Rough figures, taken from calculations and perturbed at random

At the approximate HSE06 level, the P_N substitutional defect as a nearest neighbour of an extra H atom between lattice sites in wurtzite GaN (P63mc) shows a Fermi-level-dependent binding energy at the conduction band's bottom of 0.04 eV.
At the approximate r2SCAN level, diffusing N interstitials in Cu (Fm-3m) (fcc) shows an energy barrier for diffusion (excluding formation) (in all three dimensions) of 1.03 eV.